Machine-learning estimates, not calculations

cuprite copper(I) oxide, interstitial Zr (Zr(i)) diffusion, q = +4 by ML-r²SCAN → migration barrier 1.05 eV
2H-MoS2 in P63/mmc, Mg on Mo's site next to interstitial F by ML-predicted HSE06 → binding energy (isolated defects minus complex) for (Mg(Mo)-F(i))^{2-} from Mg(Mo)^{1-} + F(i)^{1-} 0.31 eV
cubic diamond (carbon), As(C)-N(i) by ML-predicted HSE06 (remark: shallow levels aren't counted) → (0/1+) donor level above the valence band 1.79 eV
HZO (HfZrO4) in Pc, no. 7, Na(Hf)-Ta(Hf), compositionally ordered alloy by ML-estimated HSE06 (remark: shallow levels aren't counted) → (2-/0) transition level above the valence band 1.4 eV
CuAu-I ordered InGaAs2, Se(As)-C(i), compositionally ordered alloy by ML-predicted HSE06 → binding energy (isolated defects minus complex) for neutral pair from neutral constituents 0.27 eV
cubic cerium dioxide, Cl(O)-Mg(Ce) by surrogate HSE06 → binding energy (isolated defects minus complex) for (Cl(O)-Mg(Ce))^{3+} from Cl(O)^{1+} + Mg(Ce)^{2+} 1.41 eV
tetragonal STO in I4/mcm, no. 140, Si(O)-Zn(Sr) by ML-estimated HSE06 (remark: shallow levels aren't counted) → (2+/4+) transition level below the conduction band 1.03 eV
aluminum arsenide (AlAs), F(i)-Fe(i) by ML-HSE06 → binding energy (isolated defects minus complex) for (F(i)-Fe(i))^{1+} from F(i)^{0} + Fe(i)^{1+} 1.02 eV
IGZO (InGaZnO4) in P2/m, no. 10, Al(Zn)-Si(O), compositionally ordered alloy by ML-HSE06 → binding energy (isolated defects minus complex) for (Al(Zn)-Si(O))^{1-} from Al(Zn)^{1+} + Si(O)^{2-} 1.13 eV
c-boron arsenide, Si(As)-Fe(i) by estimated HSE06 → binding energy (isolated defects minus complex) for neutral pair from neutral constituents 1.79 eV
beta-silicon nitride, Ge(Si)-Mn(Si) by estimated HSE06 → binding energy (isolated defects minus complex) for (Ge(Si)-Mn(Si))^{2-} from Ge(Si)^{0} + Mn(Si)^{2-} -0.04 eV
In2O3 in Ia-3, Ga migration by the interstitial mechanism, bixbyite, charge +1 by ML-r²SCAN → migration barrier 1.14 eV
β-gallium(III) oxide, As(Ga)-Ga(i) by surrogate HSE06 (remark: shallow levels aren't counted) → (1-/1+) transition level above the valence band 4.15 eV
monoclinic ZrO2 in P21/c, Nb on Zr's site next to W on Zr's site by ML-HSE06 → binding energy (isolated defects minus complex) for (Nb(Zr)-W(Zr))^{1-} from Nb(Zr)^{1-} + W(Zr)^{0} 0.1 eV
zinc-blende ZnS, interstitial Mo (Mo(i)) diffusion, q = +2 by ML-estimated r²SCAN → migration barrier 1.02 eV
rhombohedral LAO in R-3c, no. 167, N(O)-Co(i) by surrogate HSE06 → binding energy (isolated defects minus complex) for EF at the VBM -1.33 eV
sinoite (disilicon dinitride oxide), P(N)-Se(O) by ML-estimated HSE06 (remark: shallow levels aren't counted) → (0/1+) donor level above the valence band 1.41 eV
SnO2 in P42/mnm, H migration by the interstitial mechanism, rutile, charge -1 by ML-estimated HSE06 → migration barrier 0.77 eV
AlN in P63mc, Ti migration by the interstitial mechanism, wurtzite, charge +4 by ML-predicted r²SCAN → migration barrier 2.23 eV
3C-silicon carbide, F–vacancy pair moving on the C sublattice, q = 0 by ML-HSE06 → migration barrier 3.98 eV
hafnia (HfO2) in Pca21, no. 29, Sc(Hf)-Na(i) by estimated HSE06 → binding energy (isolated defects minus complex) for (Sc(Hf)-Na(i))^{2-} from Sc(Hf)^{1-} + Na(i)^{1-} 0.17 eV
α-quartz silicon dioxide, B(Si)-Be(Si) by ML-predicted HSE06 → binding energy (isolated defects minus complex) for EF at midgap -0.95 eV
calcium fluoride (CaF2) in Fm-3m, no. 225, Na(Ca)-Se(F) by estimated HSE06 → binding energy (isolated defects minus complex) for (Na(Ca)-Se(F))^{4+} from Na(Ca)^{1+} + Se(F)^{3+} 1.67 eV
gallium(III) arsenide (GaAs), Se(As)-N(i) by ML-predicted HSE06 → binding energy (isolated defects minus complex) for (Se(As)-N(i))^{0} from Se(As)^{1+} + N(i)^{1-} 0.69 eV
ZnTe in F-43m, Hf migration by the interstitial mechanism, zinc-blende, charge +4 by estimated r²SCAN → migration barrier 1.71 eV
A-type lanthana, Al(La)-C(La) by ML-estimated HSE06 → binding energy (isolated defects minus complex) for EF at midgap 0.58 eV
zircon-type hafnium orthosilicate, interstitial N (N(i)) diffusion, q = +1 by surrogate r²SCAN → migration barrier 1.62 eV
gallium(III) phosphide (GaP), interstitial Si (Si(i)) diffusion, q = +4 by ML-estimated r²SCAN → migration barrier 1.66 eV
bulk 2H-tungsten diselenide, interstitial In (In(i)) diffusion, q = +3 by ML-r²SCAN → migration barrier 1.45 eV
α-aluminum oxide, Mg(Al)-Se(O) by ML-estimated HSE06 → binding energy (isolated defects minus complex) for EF at the CBM 0 eV
alpha-quartz germania in P3121, no. 152, P(Ge)-Te(O) by surrogate HSE06 → binding energy (isolated defects minus complex) for (P(Ge)-Te(O))^{3+} from P(Ge)^{1+} + Te(O)^{2+} -0.9 eV
anatase titania, interstitial Co (Co(i)) diffusion, q = +1 by ML-predicted HSE06 → migration barrier 0.86 eV